{"formula": "Pd(001) bonded to Li2O(111) (antifluorite structure)", "xc": "ML-r2SCAN+rVV10 with HSE06 band edges", "E_c − E_F at the interface [eV]": 4.75}
{"formula": "Ni(001) on Mg-ended KMgF3(001) (cubic perovskite structure)", "xc": "ML-r2SCAN+rVV10 with HSE06 band edges", "E_c − E_F at the interface [eV]": 4.47}
{"formula": "Os(0001) bonded to ZrO2(210) (polar orthorhombic hafnia structure)", "xc": "ML-r2SCAN+rVV10 with HSE06 band edges", "E_c − E_F at the interface [eV]": 2.38}
{"formula": "Al(111) bonded to SrHfO3(001) (orthorhombic perovskite structure)", "xc": "ML-r2SCAN+rVV10 with HSE06 band edges", "E_c − E_F at the interface [eV]": 1.36}
{"formula": "Pt(001) bonded to YF3(010) (β-YF3 structure)", "xc": "ML-r2SCAN+rVV10 with HSE06 band edges", "E_c − E_F at the interface [eV]": 4.78}
{"formula": "Pb(111) on SrF2(111) (fluorite structure)", "xc": "ML-r2SCAN+rVV10 with HSE06 band edges", "E_c − E_F at the interface [eV]": 3.40}
{"formula": "Ag(111) on Ta3N5(110) (pseudobrookite structure)", "xc": "ML-r2SCAN+rVV10 with HSE06 band edges", "E_c − E_F at the interface [eV]": 0.31}
{"formula": "CuPd(110) bonded to CaF2(111) (fluorite structure)", "xc": "ML-r2SCAN+rVV10 with HSE06 band edges", "E_c − E_F at the interface [eV]": 4.21}